Estimates, from a fitted model

Columns: ML-estimated c-axis length [Å]; ML-estimated formation energy [eV/atom]; ML-estimated total thermal conductivity [W/(cm K)]; ML-estimated hardness [GPa]
ZnCr2As2 (I4/mmm), 11.95, -0.26, 0.09, 3.84
Nd₄O₇S₃Si₂ (I4₁/amd), 9.92, -3.2, 0.026, 6.8
CaGaSn intermetallic (I4/mmm), 9.44, -0.51, 0.033, 2.47
Co₃Sn₂S₁.₇₈Se₀.₂₂ (R3̄m), 15.45, -0.37, 0.021, 5.4
lanthanum silver silicide (LaAgSi) (P6/mmm), 7.00, -0.59, 0.028, 3.60
yttrium silver lead selenide (Y₃AgPbSe₇) (P6₃), 6.88, -1.5, 0.0071, 2.83
zirconium titanium nickel sulfide (Zr₀.₀₅Ti₀.₉₅Ni₀.₂₅S₂) (P3̄m1), 10.88, -1.4, 0.015, 4.36
TiCrGe (P-62m), 4.178, -0.49, 0.063, 7.2